Machine-learning estimates for real and hypothetical materials (not first-principles results).

At the ML-DFT (r2SCAN) level, the (001) surface of TiRu4Ag3 [I4/mmm] shows a mean in-plane tensile surface stress of 1.26 N/m.